Estimates, from a fitted model

# ML-estimated volume per atom [Å³]; ML-estimated tensile modulus [GPa]; ML-estimated bulk modulus K [GPa]; ML-estimated Debye temperature [K]
Zn2Na2Si2Se7 is 25.2, 35.6, 27.9, 204
Rb2MgP2WO10 is 14.68, 100, 63, 388
MnRhO4 (manganese rhodium oxide) is 9.85, 255, 232, 567
H2S2O3F4 (Fdd2, orthorhombic) is 13.51, 11.8, 8.1, 197
Immm Sr3Mg2Sn2 is 31.6, 56, 35.7, 242
Rb2PtBr6O18 is 16.01, 32.1, 21.2, 211
BaSi5 (barium silicide) is 20.8, 104, 75, 404
CoSiH8O4F6 is 9.31, 46.0, 32.7, 415